Machine-learning estimates for known or invented materials:

Within ML-r2SCAN meta-GGA, orthorhombic Y4Ni3Au (Pmm2, no. 25) is found to have a shear modulus G of 23.9 GPa.

Within ML-r2SCAN meta-GGA, rhombohedral Sc2NiRu3 (R-3m, no. 166) is found to have a shear modulus G of 60 GPa.

tetragonal La2PdCo4 (I4/mmm, no. 139) was studied in ML-r2SCAN meta-GGA, where its shear modulus G equals 27.4 GPa.

rhombohedral lanthanum borate (R-3c, no. 167) was studied in ML-DFT (PBEsol), where its shear modulus G equals 36.3 GPa.